Estimates for ideal, clean interfaces

| compound | theory | remark | work of separation [J/m²] |
|---|---|---|---|
| Cr(111) on BiI₃(011̄2) | estimated r2SCAN+rVV10 | this method failed a lab check: work of separation | 1.79 |
| I-42d AgGaS2(101) on F-43m AlSb(110) | estimated r2SCAN+rVV10 | - | 0.89 |
| FeRh(110) on perovskite CaSnO₃(010) | estimated r2SCAN+rVV10 | this method failed a lab check: work of separation | 2.47 |
| NaBr(100) on KAs(001) | estimated r2SCAN+rVV10 | - | 0.28 |
| LaPt₂(110) on NdPt₂(110) | estimated r2SCAN+rVV10 | - | 3.57 |
| FeCo(110) on YNi₂(100) | estimated r2SCAN+rVV10 | - | 3.68 |
| KErTe₂(101̄4) on LaCrO₃(001) | estimated r2SCAN+rVV10 | - | 1.01 |
| Be(0001) on ZnO(101̄0) | estimated r2SCAN+rVV10 | this method failed a lab check: a work of adhesion's change between two substrates | 1.75 |
| TiN(001) on VC(110) (rock salt structure) | estimated r2SCAN+rVV10 | this method has passed no lab check, and failed one on pairs that react | 2.68 |
| MoGe₂(101) on Nb₃Au(100) | estimated r2SCAN+rVV10 | - | 3.89 |
| Nb₃S₄(101̄0) on Si₃Ge(112) [diamond structure (110)] | estimated r2SCAN+rVV10 | this method failed a lab check: work of separation | 1.8 |
| Li₃TaO₄(001) on LiF(100) | estimated r2SCAN+rVV10 | - | 0.39 |
| NiSi(001) on Rb₂O(100) | estimated r2SCAN+rVV10 | this method failed a lab check: work of separation | 0.66 |
| MgAg(110) on Ti₂Se(100) | estimated r2SCAN+rVV10 | - | 2.13 |
| Hf(0001) on LiZn(111) | estimated r2SCAN+rVV10 | - | 2.01 |
| TmTl(111) on Cu(100) | estimated r2SCAN+rVV10 | - | 2.41 |
| R-3m Bi(0001) on Pm-3m NbIr3(100) | estimated r2SCAN+rVV10 | - | 2.77 |
| BaCu₂O₂(101) on CuCrO₂(11̄02) | estimated r2SCAN+rVV10 | - | 1.06 |
| Cmc21 MoP2(111) on R-3m Bi(0001) | estimated r2SCAN+rVV10 | - | 0.79 |
| Li(100) on ferroelectric orthorhombic ZrO₂(100) | estimated r2SCAN+rVV10 | this method failed a lab check: work of separation | 1.64 |
| P63/mmc Ru(0001) on I41/amd Sn(100) | estimated r2SCAN+rVV10 | - | 3.04 |
| Fm-3m PtIn2(111) on Pm-3m NdB6(111) | estimated r2SCAN+rVV10 | - | 1.14 |
| CuZn(110) on RhSi(001) | estimated r2SCAN+rVV10 | this method has passed no lab check, and failed one on pairs that react | 2.62 |
| TiAl(001) on Ta₂N(112̄1̄) | estimated r2SCAN+rVV10 | - | 5 |
| Pt(100) on K₂PtCl₄(001) | estimated r2SCAN+rVV10 | this method failed a lab check: work of separation | 0.33 |
| Ni(111) on Al-terminated AlB₂(0001) | estimated r2SCAN+rVV10 | this method has passed no lab check, and failed one on pairs that react | 4.76 |
| NbAs(101) on Ca₃PN(110) | estimated r2SCAN+rVV10 | this method failed a lab check: work of separation | 1.23 |
| TmAu(111) on SrHg(111) | estimated r2SCAN+rVV10 | - | 1.82 |
| P-4m2 Si3Ge(112) [diamond structure (110)] on Fd-3m MgSc2S4(110) | estimated r2SCAN+rVV10 | - | 1.1 |
| Ta(110) on C-ended W2C(110) (ζ-Fe2N structure) | estimated r2SCAN+rVV10 | this method has passed no lab check, and failed one on pairs that react | 4.69 |
| HoTe(100) on BaMg₂Sb₂(0001) | estimated r2SCAN+rVV10 | this method failed a lab check: work of separation | 0.74 |
| BaSnO₃(110) on CaS(100) | estimated r2SCAN+rVV10 | - | 0.9 |